Machine-learning estimates, not calculations

Q: What does surrogate r2SCAN+rVV10 give for cubic Ir(111)/hexagonal Hf5Al3N(0001)?
A: The work of separation W_sep is 5.22 J/m^2.

Task: estimate the surrogate r2SCAN+rVV10 result for Pm-3m YAg(100) on F-43m BP(100) (remark: this method failed a lab check: work of separation).
Answer: work of separation W_sep 3.29 J/m^2

Task: estimate the surrogate r2SCAN+rVV10 result for Ru(0001) on an orthorhombic perovskite-type NaTaO3(120) substrate (remark: this method failed a lab check: a work of adhesion's change between two substrates).
Answer: work of separation W_sep 1.16 J/m^2

Q: What does surrogate r2SCAN+rVV10 give for cubic Nb3Te(110)/cubic CaTe(100) (remark: this method failed a lab check: work of separation)?
A: The work of separation W_sep is 1.45 J/m^2.

Task: estimate the surrogate r2SCAN+rVV10 result for cubic TiRe(111)/triclinic HfZrO4(001) [baddeleyite (001)] (remark: this method failed a lab check: work of separation).
Answer: work of separation W_sep 2.58 J/m^2

Q: What does surrogate r2SCAN+rVV10 give for cubic YZn(100)/rhombohedral Ba3V2O8(0001) (remark: this method failed a lab check: work of separation)?
A: The work of separation W_sep is 0.57 J/m^2.

Q: What does surrogate r2SCAN+rVV10 give for orthorhombic SrSn(010)/orthorhombic Ga(100)?
A: The work of separation W_sep is 1.1 J/m^2.

Task: estimate the surrogate r2SCAN+rVV10 result for P63/mmc Ti2GaC(0001) on P-43m Cu3VSe4(100) (remark: this method failed a lab check: work of separation).
Answer: work of separation W_sep 2.64 J/m^2

Task: estimate the surrogate r2SCAN+rVV10 result for cubic RuAl(110)/orthorhombic Ba2In2O5(100) (remark: this method failed a lab check: work of separation).
Answer: work of separation W_sep 2.29 J/m^2

Task: estimate the surrogate r2SCAN+rVV10 result for cubic PrH2(110)/cubic K2Te(111) (remark: this method failed a lab check: work of separation).
Answer: work of separation W_sep 0.39 J/m^2

Q: What does surrogate r2SCAN+rVV10 give for P63/mmc V2AlC(0001) on P63mc CdSe(0001)A (remark: this method failed a lab check: work of separation)?
A: The work of separation W_sep is 2.54 J/m^2.

Q: What does surrogate r2SCAN+rVV10 give for trigonal Ti6O(0001)/hexagonal CdSe(0001)A (remark: this method failed a lab check: work of separation)?
A: The work of separation W_sep is 2.53 J/m^2.

Q: What does surrogate r2SCAN+rVV10 give for P63/mcm Zr5Al3C(10-10) on Fd-3m Ge(110) (remark: this method failed a lab check: work of separation)?
A: The work of separation W_sep is 2.63 J/m^2.

Task: estimate the surrogate r2SCAN+rVV10 result for Cu(111) on Ca-ended CaTiO3(010) (orthorhombic perovskite structure) (remark: this method failed a lab check: a work of adhesion's change between two substrates).
Answer: work of separation W_sep 0.89 J/m^2

Q: What does surrogate r2SCAN+rVV10 give for Pm-3m TbHg(110) on Cmce Ga(111)?
A: The work of separation W_sep is 2.05 J/m^2.

Q: What does surrogate r2SCAN+rVV10 give for rhombohedral Ni3S2(10-11)/monoclinic CaAl4O7(100) (remark: this method failed a lab check: work of separation)?
A: The work of separation W_sep is 0.49 J/m^2.

Task: estimate the surrogate r2SCAN+rVV10 result for hexagonal Er(0001)/hexagonal Pd2Si(10-10).
Answer: work of separation W_sep 3.84 J/m^2

Task: estimate the surrogate r2SCAN+rVV10 result for cubic LaPt2(111)/cubic GaP(110) (remark: this method failed a lab check: work of separation).
Answer: work of separation W_sep 1.99 J/m^2

Q: What does surrogate r2SCAN+rVV10 give for tetragonal CoPt(100)/monoclinic LuNbO4(110) (remark: this method failed a lab check: work of separation)?
A: The work of separation W_sep is 1.11 J/m^2.

Q: What does surrogate r2SCAN+rVV10 give for cubic RuAl(100)/hexagonal AlN(11-20) (remark: this method failed a lab check: work of separation)?
A: The work of separation W_sep is 2.99 J/m^2.

Task: estimate the surrogate r2SCAN+rVV10 result for tetragonal CuAu(110)/hexagonal Hf5Si3(0001).
Answer: work of separation W_sep 3.86 J/m^2

Q: What does surrogate r2SCAN+rVV10 give for P6/mmm ThIr5(10-10) on Cmcm Pd3Te2(010)?
A: The work of separation W_sep is 2.8 J/m^2.

Q: What does surrogate r2SCAN+rVV10 give for cubic MgPd(110)/cubic YAg(110)?
A: The work of separation W_sep is 2.28 J/m^2.

Q: What does surrogate r2SCAN+rVV10 give for Cd(0001) on a B-ended aluminium diboride-type TiB2(0001) substrate (remark: this method has passed no lab check, and failed one on pairs that react)?
A: The work of separation W_sep is 2.11 J/m^2.

Q: What does surrogate r2SCAN+rVV10 give for hexagonal NbAu2(10-10)/orthorhombic MgTi2O5(001) (remark: this method failed a lab check: work of separation)?
A: The work of separation W_sep is 2.71 J/m^2.

Task: estimate the surrogate r2SCAN+rVV10 result for hexagonal VB2(10-12)/cubic CoO(100) (remark: this method failed a lab check: work of separation).
Answer: work of separation W_sep 2.53 J/m^2

Q: What does surrogate r2SCAN+rVV10 give for tetragonal CaHCl(001)/hexagonal Si3N4(10-10)?
A: The work of separation W_sep is 0.46 J/m^2.

Q: What does surrogate r2SCAN+rVV10 give for La(001) on a Si-ended caesium chloride-type RuSi(111) substrate (remark: this method has passed no lab check, and failed one on pairs that react)?
A: The work of separation W_sep is 3.47 J/m^2.

Q: What does surrogate r2SCAN+rVV10 give for cubic NdPt2(111)/cubic YPt2(111)?
A: The work of separation W_sep is 4.19 J/m^2.

Q: What does surrogate r2SCAN+rVV10 give for cubic Nb(110)/tetragonal Rb2CaH4(001) (remark: this method failed a lab check: work of separation)?
A: The work of separation W_sep is 0.45 J/m^2.

Q: What does surrogate r2SCAN+rVV10 give for Ba(110) on BeAl2O4(100) (olivine structure) (remark: this method failed a lab check: a work of adhesion's change between two substrates)?
A: The work of separation W_sep is 2.03 J/m^2.

Q: What does surrogate r2SCAN+rVV10 give for cubic Ca(111)/orthorhombic YGe(010)?
A: The work of separation W_sep is 1.56 J/m^2.